Estimated by a model fitted to DFT

film of YPd₃(111) [Pm-3m] on WC(11-20) [P-6m2]; surrogate r²SCAN+rVV10; work of separation: 4.02 J/m²
film of ScSi(001) [Cmcm] on Bi₂O₂Se(101) [I4/mmm]; surrogate r²SCAN+rVV10 (remark: this method failed a lab check: work of separation); work of separation: 1.27 J/m²
Immm V3B4(001) on Pm-3m YMg(100); surrogate r²SCAN+rVV10; work of separation: 2.72 J/m²
Cmcm ScGe(111) on P63/mmc BN(0001); surrogate r²SCAN+rVV10 (remark: this method failed a lab check: work of separation); work of separation: 0.29 J/m²
Im-3m Nb(100) on C2/c LuNbO4(110); surrogate r²SCAN+rVV10 (remark: this method failed a lab check: work of separation); work of separation: 1.7 J/m²
film of Hf₂N₂S(0001) [P-3m1] on Cu₂ZnGeS₄(001) [I-42m]; surrogate r²SCAN+rVV10; work of separation: 0.79 J/m²
film of Cu₃Al(100) [Pmmn] on Zr(0001) [P6₃/mmc]; surrogate r²SCAN+rVV10; work of separation: 3.58 J/m²
P63/mmc NiAs(10-11) on P212121 BaGeO3(001); surrogate r²SCAN+rVV10 (remark: this method failed a lab check: work of separation); work of separation: 1.03 J/m²